Source of all values: a machine-learned model estimating the named method's output, not calculations or measurements. Some random noise has been added.

Note that the surrogate HSE06 neutral complex binding energy for hafnon, HfSiO4 containing substitutional Y on the Hf site and a single Nb interstitial as nearest neighbours is 6.2 eV.
Result for a pair of adjacent defects in HfSiO4 comprising Fe at a site normally held by Si and substitutional Ag on the Si site, surrogate HSE06 level, neutral binding energy (referenced to the two isolated neutral defects, positive if pairing is favoured): 0.87 eV.
Surrogate HSE06 | one Au atom in place of a host Ga atom next to Ti at an interstitial site in In0.5Ga0.5As, with In and Ga in alternate (001) planes (the real alloy is mostly random) | neutral-state binding energy | 2.1 eV
System: the nearest-neighbour pair of Cd at a site normally held by Hf and Be at a site normally held by Hf in Hf0.5Zr0.5O2 in hafnia's polar orthorhombic form, with Hf and Zr in alternate (001) planes (remark: all defects neutral); functional: surrogate HSE06; pairwise binding energy: about -0.7 eV.
For a complex of the S monovacancy and Ta substituting for W at nearest-neighbour separation in monolayer WS2, we find the surrogate HSE06 neutral complex binding energy to be 0.39 eV.
Modelling Sc substituting for W in the first coordination shell of La occupying one W site in WS2 (P63/mmc) with surrogate HSE06, one finds that the defect binding energy (pair and separate parts all uncharged, positive means bound) is about 0.53 eV.
For the first-neighbour pair formed by Ba substituting for Sn and interstitial N in litharge-type SnO, the surrogate HSE06 binding energy (drop in energy from two distant neutral defects to one neutral pair) is about 0.6 eV.
For the nearest-neighbour pair of an extra Sc atom between lattice sites and Zn occupying one Mo site in MoS2 (P63/mmc), the surrogate HSE06 pairing energy (isolated neutral defects minus neutral pair, positive if bound) is 3.0 eV.
Checked the surrogate HSE06 association energy (energy released on pairing, with all species neutral) for the H_Se substitutional defect and the Ag adatom in adjacent positions in the monolayer WSe2 lattice and got about 2.01 eV.
Modelling interstitial C directly beside substitutional Pt on the Hf site in hafnon, HfSiO4 with surrogate HSE06, one finds that the neutral-state binding energy is about 3.5 eV.
The binding energy (energy released when two neutral defects form a neutral pair) for vanadium at an interstitial site and Sb substituting for O side by side in ZnO, according to surrogate HSE06, is about 2.16 eV.
For the defect binding energy (pair and separate parts all uncharged, positive means bound) of an interstitial H atom with substitutional Bi on the O site as its nearest neighbour in HfSiO4, surrogate HSE06 yields 3.1 eV.
The surrogate HSE06 result for the defect-defect binding energy of an interstitial F atom adjacent to vanadium at a site normally held by In in bixbyite In2O3 (remark: all defects neutral) is about 3.04 eV.
According to surrogate HSE06, the pairing energy (isolated neutral defects minus neutral pair, positive if bound) for interstitial Sc and C substituting for Te in adjacent positions in the ZnTe (F-43m) lattice equals about 2.89 eV.
Surrogate HSE06 binding energy (cost of moving the two defects far apart, all species neutral) for an adsorbed S atom and substitutional Ni on the W site on neighbouring sites in monolayer WSe2: 1.3 eV.
